Cu2Cd2O5 [No. 141], V_Cd migration, ion charge: 2, path: the easiest / ML-r2SCAN on a learned potential's paths / migration barrier E_m 0.96 eV
Ir [No. 229], Ir_i diffusion, path: the easiest / ML-r2SCAN on a learned potential's paths / migration barrier E_m 0.66 eV
ordered Ca0.5Ba0.5Te [No. 26], V_Ca migration, ion charge: 2, path: the easiest / ML-HSE06 on a learned potential's paths / migration barrier E_m 1.06 eV
Hf2AlCr3Ru [No. 1], V_Hf migration, path: the easiest / ML-HSE06 on a learned potential's paths / migration barrier E_m 1.66 eV